Please note that all values here are machine-learned estimates of the indicated method's results, not actual calculations or measurements. Some random noise has been added.

For reference, the estimated r2SCAN+rVV10 relaxed separation work (lower of the values for leaving the impurity on the film or on the substrate) for the Au(001)/V-terminated aluminium diboride-type VB₂(0001) interface with Cl at an areal density of 7.6 nm^-2 (remark: this method has passed no lab check, and failed one on pairs that react) is 0.6 J/m^2.
The estimated r2SCAN+rVV10 data give the interfacial work of separation (both surfaces relaxed, impurity retained by the one that binds it more strongly) for an interface holding 12.7 atoms/nm² of Cl between Zn(0001) and molybdenum disilicide-type MoSi₂(110) (remark: this method has passed no lab check, and failed one on pairs that react) as 1.4 J/m^2.
The work of separation (relaxed separated slabs minus the joined interface, per unit area, with the impurity on its preferred side) for the interface between In(101) and HfO₂(001) (tetragonal zirconia type) containing F impurities at 2.1e14 cm⁻² (remark: not checked against measurements), according to estimated DFT-r2SCAN, is 0.7 J/m^2.
We report the estimated r2SCAN+rVV10 relaxed adhesion energy (work per area to split the interface, minimized over which surface keeps the impurity) for the Cu(001)/TiO2-terminated cubic perovskite-type BaTiO₃(001) boundary decorated with F at 0.46 monolayer coverage (remark: this method failed a lab check: a work of adhesion's change between two substrates) as about 1.0 J/m^2.
Method: estimated r2SCAN+rVV10; property: relaxed interfacial work of separation; structure: Cu(001)/ζ-Fe2N-type Mo₂C(111) with 6.1 atoms of F per square nanometre between film and substrate (remark: this method has passed no lab check, and failed one on pairs that react); value: about 1.16 J/m^2.
For the AgMg(110)/Mg-terminated aluminium diboride-type MgB₂(0001) junction incorporating 3.3e14 H atoms per square centimetre (remark: this method has passed no lab check, and failed one on pairs that react), the estimated r2SCAN+rVV10 work of separation (relaxed, with the impurity staying on whichever surface gives the lower energy) is 1.8 J/m^2.
We consider Cu(111) in contact with M′-fergusonite-type YTaO₄(010) across an interface containing a sheet density of 1.0e15 B atoms per cm² (remark: not checked against measurements), for which the estimated DFT-r2SCAN relaxed separation work (lower of the values for leaving the impurity on the film or on the substrate) is 0.8 J/m^2.
